Surrogate-model predictions

| Compound | Space group | Theory | R(450 nm) [%] |
|---|---|---|---|
| Ac3TaTi3N3 | C2/m, monoclinic | ML-DFT (r2SCAN) | 46 |
| YPd2In | Fm-3m, cubic | ML-DFT (r2SCAN) | 27 |
| BaRuAl3 | Pm-3m, cubic | ML-DFT (r2SCAN) | 45 |
| YbNiIn | Pnma, orthorhombic | ML-DFT (r2SCAN) | 55 |